Estimates, from a fitted model

# ML-estimated volume per atom [Å³ per atom]; ML-estimated thermal conductivity [W/(m K)]; ML-estimated melting point [kelvin]
Cs₁₀Rb₂TiAl₃F₂₅, 20.1 0.82 947
Cr6GaCoN2, 11.19 6.2 1545
Ba₂Cl₂S, 31.6 1.63 1434
CsYbO₂, 18.15 2.46 1961
Eu₆Si₄O₁₇, 12.71 5.2 1966
K₂V₂H₂O₇, 13.93 1.52 705
Ti0.98Sc0.02O2, 10.75 6.6 2038
KSr₂Zn₃O₆, 14.64 2.66 1683
HfSe₀.₁₅In₂.₈₅, 22.6 16.6 1301
Cr₂Sb, 16.31 9.6 1435
Tl₂Zn₃P₄O₁₂F₄, 14.23 1.21 971
NaNb₃VI₁₁ (Pnma, no. 62), 33.5 0.78 901
Nd₂Ag₃PSO₆, 15.04 0.91 1508
ZrSnAl, 20.5 18.4 1706
Ca1.9Ba0.1Al9Ir3, 17.04 17.4 1752
Y₃AgN (R3̄c, no. 167), 21.5 12.9 1731
GeMoO4 (I41/amd), 10.59 8.7 1550
LiHgAsO₄, 12.81 2.49 1021
KNaEuNbO₅, 14.78 2.64 1620
Sm₄Si₂Se₃O₇, 15.87 2.37 1914
K₂MnC₄O₄, 15.55 2.70 949
PrCdCo₄, 15.64 13.4 1374
Ag2CdSnS4, 24.2 0.97 1163
NH9PbLi5O2S, 10.30 1.18 656